Neural-network predictions for known or invented materials (not simulated directly)

When CsTa₃MoLa₈N₁₆ (P6̄m2) is calculated with ML-r²SCAN, the formation energy is -1.39 eV/atom.
When nitrogen incorporated on the selenium sublattice (N_Se) in Rb₃GePSe₇ (P1̄) is calculated with ML-HSE06 (remark: further charges may be stable), the transition level above valence band (+1/0) is 0.37 eV.